Rough figures, taken from calculations and perturbed at random.

The approximate HSE06 data give the binding energy (positive if they attract) (F_O(+1) + N_O(+5) → F_O–N_O(+6)) for the F-N pair (F_O–N_O) in rutile germanium dioxide (remark: F_O–N_O(+6) may not be converged; the host may rearrange around F_O–N_O(+6); N_O(+5) can rearrange into a lower defect; N_O(+5) may not be converged; the host may rearrange around N_O(+5)) as about -1.22 eV.
Applied to KTa0.75Nb0.25O3/SrHfO3 on SrHfO3(001) (remark: this method failed a lab check: barrier for electrons), approximate dielectric-dependent hybrid+SOC gives the electron barrier from the first layer into the second as about 2.6 eV.
For Al on Si's site next to a vacancy of Si in diamond cubic Si (Fd-3m), the lowest energy found relative to the nearest pair (charge -1, 5.45 Å apart) expected from approximate r2SCAN is 1.13 eV.
Evaluating the unrelaxed work of separation for the a-HfO₂–crystalline HfZrC₂ interface, interfacial oxygen 2 nm⁻² (remark: a learned potential made the glass) with approximate r2SCAN gives about 3.3 J/m².
Based on approximate r2SCAN, the transition level above valence band (-1/-2) for the La-Nb pair (La_Hf–Nb_Hf) in monoclinic hafnium oxide is estimated at about 3.64 eV.
Estimated free energy of segregation to grain boundaries for the H impurity in HCP Co at T = 550 K (approximate r2SCAN): 0.2 eV.
The lowest energy found relative to the nearest pair (charge -1, 4.8 Å apart) obtained with approximate r2SCAN for the F-Mg pair (F_O–Mg_Hf) in polar orthorhombic hafnium oxide (No. 29) is 0.59 eV.
For the Zr-Li pair (Zr_Si–Liᵢ) in alpha-quartz silica, the binding energy (positive if they attract) (Fermi level at mid-gap) expected from approximate HSE06 is 0.37 eV.
Note that the approximate HSE06+SOC hole barrier from the first layer into the second for Ge/Zn₀.₃₁₂₅Mg₀.₆₈₇₅S₀.₈₁₂₅Te₀.₁₈₇₅ (substrate: Ge(110)) is about 1.8 eV.
For reference, the approximate r2SCAN segregation energy (from the interior of GaAs) for magnesium sitting on gallium or indium sites where the In₀.₂₅Ga₀.₇₅As layer meets the underlying GaAs(001) (0.78×10¹⁴ per cm²) is about -0.1 eV.
In this work, the transition level above valence band (0/-2) for the Al-Ga pair (Al_Zr–Ga_Hf) in ordered Hf₀.₅Zr₀.₅O₂ (No. 7, an ordered alloy) (remark: the host may rearrange around Al_Zr–Ga_Hf(0)) at the approximate PBE0 level is about 1.62 eV.
Result for the Al-Be pair (Al_Ga–Be_Ga) in monoclinic gallium oxide, approximate HSE06 level, binding energy (positive if they attract) (between neutral defects): 0.04 eV.
[approximate r2SCAN (VASP, relaxed, spin orbit: False)] The segregation energy from the bulk for B substituting for Si in plane 3 (site 1, 4 Si neighbors) at the a-Hf₀.₅₀Si₀.₅₀/Si interface, sample 2 is -1.04 eV.
Going by approximate HSE06, the metastable transition level below conduction band (0/-1) for a N-for-O substitution in monoclinic zirconia should be about 3.85 eV.
We report the approximate r2SCAN+rVV10 with HSE06 band edges valence offset (film less substrate) for MgSiAs₂(100) with a SnS(100) overlayer as -0.49 eV.
Method: approximate r2SCAN with HSE06 band edges; property: electron barrier; structure: ScRh₃/AlGaN₂(0001) (remark: this method failed its lab check); value: about 2.38 eV.
